Machine-learning estimates for possibly hypothetical materials (not simulated directly)

Mg6Pt2Rh in P-3m1 by ML-r2SCAN → ΔEf -0.60 eV per atom